Surrogate-model predictions

We ran ML-r²SCAN on AlInSr2O5 (space group Cmc21) and found that its static dielectric constant is 12.4.

When MgHg2P4 (space group P41) is calculated with ML-r²SCAN and r²SCAN+rVV10, the static dielectric constant is 16.2.

We ran ML-r²SCAN+U, with HSE06's ε∞ on Pb3Ti4S2O12 (space group P1) and found that its static dielectric constant is 48.4.

We ran ML-r²SCAN and r²SCAN+rVV10 on LiBeInS3 (space group R32) and found that its static dielectric constant is 9.3.